# Neural-network predictions for real and hypothetical materials

With ML-r2SCAN+U, we obtain for Zn2GaZr3O8 [P-1] a F_vib including zero-point energy at 1000 K of -249 meV per atom.
With ML-r2SCAN, we obtain for CoCu(SO3)F2 [Pbcm] a F_vib including zero-point energy at 600 K of -58 meV per atom.
With ML-r2SCAN+rVV10, we obtain for Rb3Na3Ag6Sn2Po6 [P-3m1] an estimated band-gap energy (incl. SOC) of 0.1 eV.
With ML-r2SCAN, we obtain for Y2W4Al3P3 [C2/c] a formation energy with SOC of -0.6 eV per atom.
Calculations on SrB2O2(OH)4 [C2/c] with ML-r2SCAN yield a Fröhlich polaron constant α of conduction electrons of 3.0.
With ML-r2SCAN+rVV10, we obtain for Gd2SiBr2 [R-3m] a c-axis electron effective mass of 2.2 m₀.
Calculations on Mn3Ta3Pt2 [Pmm2] with ML-r2SCAN yield a normalized volume derivative of the magnetic moment, (V/M)(dM/dV) of 1.2.
With ML-r2SCAN, we obtain for Mg14InSn [P4/mmm] a L* of 94.
With ML-r2SCAN+rVV10, we obtain for NbTc4Mo3Br21Cl7 [P-1] (at 300 K) a v_median of heat-carrying phonons of 1.4 km/s.
Calculations on Ba2MgSbO6 [R-3m] with ML-r2SCAN yield a Debye temperature θD from the average phonon frequency of 556 K.
Calculations on Ca2CuSe3 [P21/c] with ML-HSE06 yield a density of 4.4 g/cm³.
Calculations on RbMgH3 [P63/mmc] with ML-r2SCAN with spin–orbit coupling yield a r²SCAN bandgap including SOC of 3.4 eV.
With ML-r2SCAN, we obtain for YHo3S6 [P21/m] an elastic modulus c33 of 129 GPa.
Calculations on IrRh2Pd [I-4m2] with ML-r2SCAN yield a universal anisotropy index A^U of 0.3.
Calculations on BaMo2O5(SeO3)2 [P-1] with ML-r2SCAN+rVV10 yield an estimated V(dE_g/dV) of 1.3 eV.
Calculations on BaCdV2O7 [P21/c] with ML-r2SCAN yield a maximum polar LO phonon wavenumber of 976 cm⁻¹.
With ML-r2SCAN, we obtain for ZrAlZn4Cu3Au3 [Cm] a 450 nm reflectance of 59 %.
Calculations on CaO2(111) surface [C2/c] (from the bulk band edges) with ML-r2SCAN yield a CBM depth below vacuum of 0.9 eV.
With ML-r2SCAN, we obtain for Ba5La2O8 [I4/mmm] an estimated direct gap Eg^dir of 2.5 eV.
With ML-r2SCAN+rVV10, we obtain for InSnSbO [R3m] an optical dielectric constant (real part, 633 nm) of 10.
With ML-r2SCAN, we obtain for Sr2CdTeO6 [P21/c] a F_vib including zero-point energy at 100 K of 55 meV per atom.
With ML-HSE06, we obtain for NaKBeBr4 [P21/m] an estimated direct gap Eg,dir with spin-orbit coupling included of 5.7 eV.
With ML-r2SCAN with spin–orbit coupling, we obtain for SrOsH2Br8 [P-1] a spin-splitting parameter α of the valence band of 0.000 eV Å.
Calculations on La6AsNb3S2 [C2/m] with ML-r2SCAN+rVV10 yield a solar absorptance of an opaque sample of 48 %.